Surrogate-model predictions

Crystal	Functional	Remark	Ideal work of separation [J/m²]
I4/mmm Mn2Au(110) on R-3m LaCuO2(01-12)	ML-predicted r2SCAN+rVV10	this method failed a lab check: work of separation	1.18
Pnma ZrGe(001) on P6/mmm TaB2(0001)	ML-predicted r2SCAN+rVV10	-	3.82
cubic LaPd₃(100) deposited on orthorhombic PdSi(011)	ML-predicted r2SCAN+rVV10	-	3.42
palmierite-type Ba₃V₂O₈(0001) deposited on trigonal HfS₂(0001)	ML-predicted r2SCAN+rVV10	-	0.27
tetragonal MnIr(101) deposited on tetragonal FeNi(100)	ML-predicted r2SCAN+rVV10	-	4.11
hexagonal Tm(0001) deposited on cubic CoGa(110)	ML-predicted r2SCAN+rVV10	-	3.49
tetragonal NbP(001) deposited on tetragonal MnIr(110)	ML-predicted r2SCAN+rVV10	-	4.34
hexagonal Co(10-10) deposited on cubic ZnSe(110)	ML-predicted r2SCAN+rVV10	this method failed a lab check: work of separation	1.47
Pm-3m Ba3SnO(110) on R-3m Sr3V2O8(01-12)	ML-predicted r2SCAN+rVV10	this method failed a lab check: work of separation	1.22
cubic TmAu(111) deposited on cubic NdSe(100)	ML-predicted r2SCAN+rVV10	-	1.52
cubic InP(100) deposited on monoclinic Gd₃BiO₃(100)	ML-predicted r2SCAN+rVV10	-	1.06
tetragonal BaMoO₄(112) deposited on spinel MgIn₂S₄(100)	ML-predicted r2SCAN+rVV10	-	0.53
hexagonal Nb₃Se₄(10-10) deposited on rhombohedral PdCoO₂(01-12)	ML-predicted r2SCAN+rVV10	-	1.44
hexagonal SrPd₅(10-10) deposited on cubic ZnS(110)	ML-predicted r2SCAN+rVV10	this method failed a lab check: work of separation	1.67
hexagonal Tc(0001) deposited on cubic Rb₂Te(111)	ML-predicted r2SCAN+rVV10	this method failed a lab check: work of separation	0.88
Fm-3m VH2(111) on P-421c Pd4Se(100)	ML-predicted r2SCAN+rVV10	-	3.03
tetragonal MnIr(110) deposited on fcc Pt(111)	ML-predicted r2SCAN+rVV10	-	4.99
trigonal CaI₂(0001) deposited on cubic BeS(111)B	ML-predicted r2SCAN+rVV10	-	0.19
MAX-phase V₂GaC(0001) deposited on fcc Ag(110)	ML-predicted r2SCAN+rVV10	-	2.96
perovskite Ti₃AlC(100) deposited on cubic BAs(100)	ML-predicted r2SCAN+rVV10	this method failed a lab check: work of separation	2.9
hexagonal Ru(10-11) deposited on C15 ZrW₂(111)	ML-predicted r2SCAN+rVV10	-	6.24
Pnma Pd3B(001) on Fm-3m La(110)	ML-predicted r2SCAN+rVV10	-	3.37
cubic ScPt(110) deposited on rhombohedral TlBiS₂(10-14)	ML-predicted r2SCAN+rVV10	this method failed a lab check: work of separation	1.97
fcc Ni(100) deposited on rock-salt LiH(100)	ML-predicted r2SCAN+rVV10	this method failed a lab check: work of separation	1.84